Estimates, from a fitted model

# ML-estimated band gap [eV]; ML-estimated bulk modulus B [GPa]; ML-estimated atomic volume [Å³/atom]; ML-estimated melting point [K]; ML-estimated Debye characteristic temperature [K]
Cs2SnI0.36Br5.64: 2.6, 11.3, 36.5, 820, 116
Ag3InNb0.3P1.7O8: 3.1, 84, 12.91, 1200, 299
CdNa3Os4Sb: 0.69, 88, 19.48, 1300, 229
Zn0.7Mn0.3Ga2Se4: 2.4, 47.5, 24.3, 1300, 248
La8Te15Sb2: 0.47, 54, 32.2, 1600, 206
NaAsH2ZnO5: 4.6, 47.4, 11.51, 880, 363
WSe1.94S0.06: 1.6, 51, 20.2, 1600, 232
AlB14Te: 2.2, 145, 9.29, 2100, 884
Na6HgSe4: 2.1, 27.3, 25.7, 1100, 207
Sr3BAsO3: 2.7, 55, 19.59, 1800, 335
Fe2Ge2S11Sr5: 1.7, 52, 23.2, 1400, 285
Cd0.03Mg0.97O: 7.0, 160, 9.43, 2800, 877
HoAl3O6: 7.2, 188, 10.30, 2100, 680
cubic TaAg3Se4 [P-43m]: 2.3, 21.7, 27.7, 1000, 141
Ba2Na9Ag2As4P: 1.2, 30.2, 25.8, 1100, 246
CsPrAs0.2P3.8O12: 6.7, 46.0, 14.67, 1200, 362
Cs3Sr3Ta3W2O18: 3.6, 93, 15.37, 1800, 328
Ag2NiSiTe4: 0.50, 39.8, 26.3, 890, 155
tellurium(II) oxide (TeO): 2.2, 33.5, 18.92, 920, 221
Sr1.28Ba0.72CdP2: 1.6, 46.4, 28.0, 1400, 260
K0.5Cs0.5LuS2: 3.9, 49.0, 26.3, 1900, 257
Zn(In15Te23)2: 1.1, 25.8, 35.1, 970, 162
Ta3CeSe6: 0.28, 84, 22.0, 1900, 242
orthorhombic AgAl0.14Ga0.86O2 [Pna2_1]: 2.3, 105, 13.32, 1400, 280